# Output of a DFT surrogate

At the ML-r2SCAN and HSE06 level, GdCuO3 (Pnma) shows a static dielectric constant of 15.2.

At the ML-r²SCAN level, HoHO (Cmc21) shows a static dielectric constant of 12.1.

According to ML-r2SCAN+U and HSE06, VMnLi3As2O10 (P1) has a static dielectric constant of 11.7.

According to ML-r2SCAN+U and HSE06, ZnFe2F6 (P42/mnm) has a static dielectric constant of 6.9.